{"formula": "cubic La2Hf2O7(110)/orthorhombic Sn2S3(001)", "xc": "ML-r2SCAN+rVV10", "interfacial dipole shift [eV]": -1.05}